A fitted model's guesses for known or invented materials (not first-principles results):

compound  symmetry  theory  worst-axis ρ$_{0λ}$ [×10⁻¹⁶ Ω m²]
TiMo2AlC2  P63/mmc  ML-DFT (r2SCAN)  31.9
La3Zn2Ir3In  Amm2  ML-DFT (r2SCAN)  27.4
Sr$_6$AlAu$_2$ intermetallic  Pnnm  ML-DFT (r2SCAN)  57
Sc8NTe3S4  R-3m  ML-DFT (r2SCAN)  66
Np$_2$MgGa$_4$Al$_3$ intermetallic  P-4m2  ML-DFT (r2SCAN)  38.2
Al$_3$Ru$_2$NiSc$_2$Hf  R3  ML-DFT (r2SCAN)  23.0
lanthanum magnesium iridium germanide La$_2$MgIr$_3$Ge$_4$  P-4m2  ML-DFT (r2SCAN)  44.5
Au$_4$Pd$_9$FeZnAl$_9$  Cmmm  ML-DFT (r2SCAN)  19.7
BaSc2Pd  R3m  ML-DFT (r2SCAN)  54
NbPd$_3$Zn$_2$ intermetallic  P-3m1  ML-DFT (r2SCAN)  17.7
YScIr intermetallic  P-62m  ML-DFT (r2SCAN)  24.6
CaYIn2  P4/mmm  ML-DFT (r2SCAN)  18.9
zirconium rhodium zinc germanide Zr$_3$RhZn$_3$Ge$_2$  P-62m  ML-DFT (r2SCAN)  31.9
Zr2Ti6Zn15Ga5  Pmm2  ML-DFT (r2SCAN)  51
TiMn4Si2  Cmmm  ML-DFT (r2SCAN)  35.9
MnCo$_6$In$_5$ intermetallic  Cmmm  ML-DFT (r2SCAN)  32.8
yttrium tantalum gallium carbide Y$_2$Ta$_4$Ga$_3$C$_3$  C2/c  ML-DFT (r2SCAN)  35.3
Ti$_4$In$_2$CoNi$_{10}$ intermetallic  C2/m  ML-DFT (r2SCAN)  34.2
TaZn$_3$Ga$_7$Rh intermetallic  Cmmm  ML-DFT (r2SCAN)  28.0
nickel lithium sulfide NiLiS$_2$  R-3m  ML-DFT (r2SCAN)  54
Ge$_6$Sr$_2$Ag  C2/m  ML-DFT (r2SCAN)  75
nickel palladium antimonide Ni$_2$Pd$_6$Sb  Immm  ML-DFT (r2SCAN)  19.6
magnesium copper silicide Mg$_2$Cu$_2$Si  C2/c  ML-DFT (r2SCAN)  22.0
Mg4CuPd3  R-3m  ML-DFT (r2SCAN)  9.6